Surrogate-model predictions

HfZrO4 (Pc), interstitial Sc carrying total charge +3, ordered ferroelectric by surrogate r2SCAN → hopping barrier for long-range diffusion 2.44 eV
α-Al2O3, Cl replacing an O atom next to Ge on the Al site by surrogate HSE06 (remark: shallow levels aren't counted) → energy of the -1/-2 transition below the conduction band bottom 0.77 eV
β-Ga2O3, C atom occupying a Ga site next to a Fe_i interstitial by ML-predicted HSE06 → binding energy (positive if they attract) (Fermi level at the conduction band's bottom) 1.1 eV
beta-Si3N4 (P63/m), Al on Si's site next to Nb on Si's site by estimated HSE06 (remark: shallow levels aren't counted) → ε(-1/-2) referenced to the valence band edge 4.74 eV
C, Pt_i [+2], diamond-cubic by ML-predicted HSE06 → hopping barrier for long-range diffusion 3.61 eV
3C-SiC (F-43m), O at a site normally held by C adjacent to Sb at a site normally held by C by estimated HSE06 → energy released by the reaction O_C(0) + Sb_C(+1) → O_C–Sb_C(+1) 1.25 eV
monoclinic HfO2, In_Hf substitution paired with substitutional silicon on the oxygen sublattice by ML-estimated HSE06 (remark: shallow levels aren't counted) → transition level for +3/+1 relative to the VBM 2.93 eV
hafnon, HfSiO4, Y at a site normally held by Hf next to a single Lu atom replacing Hf by surrogate HSE06 → reaction energy gain for Lu_Hf(0) + Y_Hf(0) → Lu_Hf–Y_Hf(0) 0.24 eV
Si-I, first-neighbour pair formed by Br substituting for Si and As occupying one Si site by estimated HSE06 (remark: shallow levels aren't counted) → E(+1/0) − E_VBM 0.8 eV
wurtzite AlN, Mo_Al-Zn_Al complex by ML-HSE06 (remark: shallow levels aren't counted) → +1/0 level below the conduction band minimum 3.18 eV
SiGe, ordered as zinc blende (the real alloy is random), single Y atom replacing Ge directly beside C at an interstitial site by ML-HSE06 → E_B (neutral) 1.09 eV
quartz (SiO2) (P3221), Cu substituting for Si with the Sn-on-Si substitution as its nearest neighbour by ML-HSE06 → binding energy (positive if they attract) (between neutral defects) 0.47 eV
rhombohedral LaAlO3, Be on Al's site next to Si on Al's site by ML-predicted HSE06 (remark: shallow levels aren't counted) → ε(+1/0) referenced to the valence band edge 0.62 eV
ZrO2 (P42/nmc), vanadium migration by the interstitial mechanism, tetragonal, charge +5 by estimated hybrid DFT (HSE06) → migration barrier 2.5 eV
crystalline InGaZnO4, with Ga and Zn ordered in rows, F replacing an O atom beside a Be atom occupying an In site by surrogate HSE06 → complex binding energy, Be_In(-1) + F_O(+1) → Be_In–F_O(0) 0.85 eV
h-BN (P63/mmc), complex of Re at a site normally held by B and the H interstitial at nearest-neighbour separation by ML-HSE06 → binding energy associated with Re_B(+2) + H_i(+1) → Re_B–H_i(+3) -1.2 eV
alpha-Ge, palladium in place of one germanium atom beside substitutional nickel on the germanium sublattice by ML-predicted HSE06 (remark: shallow levels aren't counted) → -1/-2 level relative to the VBM 0.58 eV
wurtzite ZnO (P63mc), Y_Zn substitution next to the zinc vacancy by ML-HSE06 → binding energy when E_F lies at mid-gap 1.29 eV
wurtzite GaN, Cl on N's site next to Ti on Ga's site by estimated HSE06 (remark: shallow levels aren't counted) → ε(+2/0) referenced to the valence band edge 2.99 eV
cubic BAs (F-43m), Ga on As's site next to interstitial H by estimated HSE06 → binding energy of the neutral pair 1.7 eV